{"formula": "PtWO2", "sg": "R-3m", "xc": "ML-r2SCAN meta-GGA", "Im ε_inter at ħω = 0.5 eV": 20}
{"formula": "Y4SiS3", "sg": "#221", "xc": "ML-r2SCAN meta-GGA", "Im ε_inter at ħω = 0.5 eV": 22}